Output of a DFT surrogate for materials that may not exist (not calculations)

1. Nb3 Pd1 Pt4 Sn8 (space group P21/m, No. 11): ML-HSE06 hybrid DFT estimated bandgap 0.00 eV
2. BaZnPt2O6 (space group C2221): ML-HSE06 hybrid DFT estimated bandgap 3.50 eV
3. Ge3I4Br2 (space group C2/m): ML-HSE06 hybrid DFT estimated bandgap 2.55 eV
4. N3 Re1 Zn1 (space group Cmme, No. 67): ML-HSE06 hybrid DFT estimated bandgap 1.56 eV
5. Ba1 In4 La2 Se11 Y2 (space group P2, No. 3): ML-HSE06 hybrid DFT estimated bandgap 1.01 eV
6. Zn2Te3O8 (space group C2/c): ML-GW (G0W0 from r2SCAN) estimated bandgap 5.53 eV
7. Hg9Zn6O4N7F (space group P1): ML-HSE06 hybrid DFT estimated bandgap 0.73 eV
8. Er2 O7 Pb2 (space group Fd-3m, No. 227): ML-HSE06 hybrid DFT (remark: 4f levels left out) estimated bandgap 2.34 eV
9. Ba1 Ca4 Mg1 Si1 Te4 (space group P4/nmm, No. 129): ML-HSE06 hybrid DFT estimated bandgap 0.34 eV
10. Ir3 Pa3 Sb4 (space group I-43d, No. 220): ML-HSE06 hybrid DFT estimated bandgap 0.83 eV
11. K2NaTa6O12(PO4)3 (space group P1): ML-HSE06 hybrid DFT estimated bandgap 4.53 eV
12. F7 Sr2 Y1 (space group P-1, No. 2): ML-DD-r2SCANH with spin-orbit coupling estimated bandgap 11.26 eV